These calculated values have been blurred a little, so none is exact

approximate HSE06 gives the nearest-neighbour pair of Zr on the Al sublattice and the F-on-O substitution in α-Al2O3 in R-3c a transition level above valence band (+1/0) of 6 eV.
approximate HSE06 gives a vacancy on the In site in zinc-blende InP (remark: v_In can rearrange into a lower defect) a ε(-1/-2) − E_V of 0.96 eV.
approximate HSE06 gives an empty O lattice site immediately neighbouring La at a site normally held by Hf in Hf0.5Zr0.5O2 in hafnia's polar orthorhombic form, with Hf and Zr in alternate (001) planes a location of ε(0/-1) above the valence band edge of 4.49 eV.
approximate HSE06 gives In on the Ga sublattice and Be on the Ga sublattice on neighbouring sites in wurtzite GaN a 0/-1 charge-state transition energy above the VBM of 0.4 eV.
approximate HSE06 predicts that a single F atom replacing O next to a vacancy left by a missing Hf atom in HfO2 in Pca21 (remark: the host may rearrange around F_O–v_Hf(0); F_O–v_Hf can rearrange into a lower defect) has an energy of the 0/-1 transition above the valence band top of 1.32 eV.
approximate HSE06 gives a single O vacancy with a single O vacancy as its nearest neighbour in hexagonal La2O3 a 0/-1 ionization level above the VBM of 5.01 eV.
approximate HSE06 gives P on Ge's site next to a vacancy of Ge in alpha-quartz GeO2 (remark: the host may rearrange around P_Ge–v_Ge(0); P_Ge–v_Ge can rearrange into a lower defect) a 0/-1 level, VBM-referenced of 3.45 eV.
approximate HSE06 gives the Cu_Ga-V_As complex in zinc-blende GaAs in F-43m (remark: the host may rearrange around Cu_Ga–v_As(-3)) a transition level above valence band (-1/-3) of 1.55 eV.
approximate HSE06 gives Zn on Ga's site in β-Ga2O3 a thermodynamic charge transition level (0/-1) from the valence band of 0.75 eV.